Surrogate-model predictions

corundum (alumina), defect pair of K at an interstitial site and an O self-interstitial (K_{i}–O_{i}); ML-HSE06 hybrid DFT; pairing energy for (K_{i}-O_{i})^{+} from K_{i}^{+} + O_{i}^{0} (> 0 is attractive) 0.39 eV
alpha-quartz silica, defect pair of a Ca-on-Si substitution and a Hf-on-Si substitution (Ca_{Si}–Hf_{Si}); ML-estimated HSE06 hybrid DFT; pairing energy for neutral pair from neutral constituents (> 0 is attractive) 1.28 eV
β-Ga2O3 (C2/m), Sn on Ga's site next to Sr on Ga's site; ML-HSE06 hybrid DFT; pairing energy for neutral pair from neutral constituents (> 0 is attractive) 3.67 eV
monoclinic zirconia, defect pair of a Cd-on-Zr substitution and a Sn-on-Zr substitution (Cd_{Zr}–Sn_{Zr}); ML-HSE06 hybrid DFT; pairing energy for (Cd_{Zr}-Sn_{Zr})^{2-} from Cd_{Zr}^{2-} + Sn_{Zr}^{0} (> 0 is attractive) 0.15 eV
monoclinic HfO2 (P21/c), Al on Hf's site next to Br on O's site; surrogate HSE06 hybrid DFT; pairing energy for (Al_{Hf}-Br_{O})^{2+} from Al_{Hf}^{-} + Br_{O}^{3+} (> 0 is attractive) 2.38 eV
Si2N2O (disilicon dinitride oxide) (Cmc21), defect pair of a S-on-N substitution and a Sr-on-Si substitution (S_{N}–Sr_{Si}); ML-estimated HSE06 hybrid DFT; pairing energy for (S_{N}-Sr_{Si})^{0} from S_{N}^{+} + Sr_{Si}^{-} (> 0 is attractive) 1.82 eV
AlAs (aluminum arsenide), defect pair of a Be-on-Al substitution and a Re-on-Al substitution (Be_{Al}–Re_{Al}); estimated HSE06 hybrid DFT; pairing energy for neutral pair from neutral constituents (> 0 is attractive) 1.42 eV
Si (silicon), defect pair of F on a lattice site and vanadium at an interstitial site; surrogate HSE06 hybrid DFT; pairing energy for (F_{Si}-vanadium_{i})^{+} from F_{Si}^{0} + vanadium_{i}^{+} (> 0 is attractive) 2.05 eV
InGaZnO4 (P2/m), As on O's site next to interstitial O, an ordered alloy; ML-HSE06 hybrid DFT; pairing energy for (As_{O}-O_{i})^{+} from As_{O}^{+} + O_{i}^{0} (> 0 is attractive) 1.62 eV
InP (indium phosphide), defect pair of a Be-on-In substitution and an Y-on-In substitution (Be_{In}–Y_{In}); surrogate HSE06 hybrid DFT; pairing energy for neutral pair from neutral constituents (> 0 is attractive) 0.1 eV
MgO (magnesium oxide), defect pair of a N-on-O substitution and Cl at an interstitial site (N_{O}–Cl_{i}); ML-estimated HSE06 hybrid DFT; pairing energy for neutral pair from neutral constituents (> 0 is attractive) 2.42 eV
bixbyite scandium oxide, defect pair of an Al-on-Sc substitution and a Cu-on-Sc substitution (Al_{Sc}–Cu_{Sc}); estimated HSE06 hybrid DFT; pairing energy for E_F at the CBM (> 0 is attractive) 0.17 eV
C (carbon) (Fd-3m), defect pair of Al on a lattice site and Fe at an interstitial site (Al_{C}–Fe_{i}); ML-HSE06 hybrid DFT; pairing energy for E_F at the CBM (> 0 is attractive) 0.35 eV
ZnO (zinc oxide), defect pair of a Ga-on-O substitution and a Zn self-interstitial (Ga_{O}–Zn_{i}); surrogate HSE06 hybrid DFT; pairing energy for (Ga_{O}-Zn_{i})^{3+} from Ga_{O}^{+} + Zn_{i}^{2+} (> 0 is attractive) -0.21 eV
rutile titanium dioxide (P42/mnm), defect pair of a C-on-O substitution and a Re-on-Ti substitution (C_{O}–Re_{Ti}); surrogate HSE06 hybrid DFT; pairing energy for neutral pair from neutral constituents (> 0 is attractive) 1.44 eV
bixbyite indium oxide (Ia-3), defect pair of a B-on-In substitution and a Te-on-O substitution (B_{In}–Te_{O}); ML-predicted HSE06 hybrid DFT; pairing energy for E_F at the CBM (> 0 is attractive) 1.34 eV
3C-silicon carbide, defect pair of a Ba-on-C substitution and a N-on-C substitution (Ba_{C}–N_{C}); surrogate HSE06 hybrid DFT; pairing energy for (Ba_{C}-N_{C})^{2+} from Ba_{C}^{+} + N_{C}^{+} (> 0 is attractive) 0.33 eV
argutite (germanium dioxide), defect pair of a Ba-on-Ge substitution and a Zr-on-Ge substitution (Ba_{Ge}–Zr_{Ge}); ML-estimated HSE06 hybrid DFT; pairing energy for (Ba_{Ge}-Zr_{Ge})^{+} from Ba_{Ge}^{+} + Zr_{Ge}^{0} (> 0 is attractive) 0.37 eV
tetragonal tin monoxide, defect pair of an I-on-O substitution and an In-on-Sn substitution (I_{O}–In_{Sn}); estimated HSE06 hybrid DFT; pairing energy for (I_{O}-In_{Sn})^{0} from I_{O}^{+} + In_{Sn}^{-} (> 0 is attractive) 0.41 eV
GaN (gallium nitride), defect pair of a Hf-on-Ga substitution and a Sn-on-Ga substitution (Hf_{Ga}–Sn_{Ga}); ML-HSE06 hybrid DFT; pairing energy for neutral pair from neutral constituents (> 0 is attractive) -0.31 eV
rhombohedral lanthanum aluminate, defect pair of antisite Al on the La sublattice and a Cd-on-Al substitution (Al_{La}–Cd_{Al}); ML-predicted HSE06 hybrid DFT; pairing energy for E_F at midgap (> 0 is attractive) 0.42 eV
zircon-type hafnium silicate, defect pair of a Zr-on-Hf substitution and Co at an interstitial site (Zr_{Hf}–Co_{i}); estimated HSE06 hybrid DFT; pairing energy for (Zr_{Hf}-Co_{i})^{-} from Zr_{Hf}^{0} + Co_{i}^{-} (> 0 is attractive) 0.53 eV
β-Si3N4 (P63/m), Ga on Si's site next to Mg on Si's site; surrogate HSE06 hybrid DFT; pairing energy for (Ga_{Si}-Mg_{Si})^{2-} from Ga_{Si}^{-} + Mg_{Si}^{-} (> 0 is attractive) -0.34 eV
h-BN (P63/mmc), Al on B's site next to Fe on B's site; estimated HSE06 hybrid DFT; pairing energy for (Al_{B}-Fe_{B})^{+} from Al_{B}^{0} + Fe_{B}^{+} (> 0 is attractive) 0.5 eV